Read every value below as a machine-learned estimate of what the stated method would give, not as a calculation or measurement. Some random noise has been added.

The binding energy E_b (neutral defects, positive means attraction) obtained with ML-predicted HSE for an interstitial Au atom next to Re on the Cu site in cuprite Cu₂O is 2.5 eV.
Entry for a single Ag interstitial added to a complex of one vacancy and one As on adjoining lattice sites in diamond cubic Si (Fd-3m, No. 227) (remark: all defects neutral): ML-predicted HSE stepwise interstitial binding energy = 4.47 eV.
With ML-predicted r²SCAN+rVV10, the relaxed work of adhesion for an interface holding 8.7e14 Cl atoms per square centimetre between Be(0001) and B-terminated aluminium diboride-type TaB2(0001) (remark: this method has passed no lab check, and failed one on pairs that react) is 0.4 J m⁻².
In this work, the minimum segregation energy (interface minus semiconductor interior, at the most favourable site) for the N_Si substitutional defect at the boundary between Si(111) and a film of V3Pd (remark: an idealized interface) at the ML-predicted r²SCAN level is -2.3 eV.
Turning to a pair made of the N interstitial and a S substitutional on O in cuprite (Cu2O), the ML-predicted HSE binding energy Eb (positive if bound) for neutral defects amounts to 0.3 eV.
The ML-predicted r²SCAN number for the dopant segregation energy of one Mn atom in an interstitial position at the interface that Si(111) forms with YGa2 (remark: an idealized interface) is -1.5 eV.
The entry for the Nb–Au complex (Nbᵢ–Auᵢ) in cubic zinc selenide records the ML-predicted HSE pair binding energy for neutral defects (positive means attraction) as 1.8 eV.
ML-predicted r²SCAN | the Al_Si substitutional defect located at the Si(110)/V boundary (remark: an idealized interface) | bulk-to-interface transfer energy (dopant energy at the best interface site minus that in the semiconductor) | -1.4 eV
Next is BaO-terminated cubic perovskite-type BaZrO3(001) covered first with H at 6.4 atoms per nm² and then with Sr(001) (remark: not checked against measurements), where ML-predicted r²SCAN puts the relaxed separation work at 0.7 J m⁻².
Within ML-predicted HSE, the binding energy of the complex for neutral pair from neutral constituents (energy cost of separating the pair) for interstitial Mo next to interstitial S in diamond-cubic Ge (Fd-3m) comes to about 1.0 eV.
Within ML-predicted HSE, the binding energy (isolated defects minus complex) for neutral pair from neutral constituents for interstitial Co next to interstitial Mo in CuAu-I ordered InGaAs2 (P-4m2, an ordered alloy) comes to 1.52 eV.
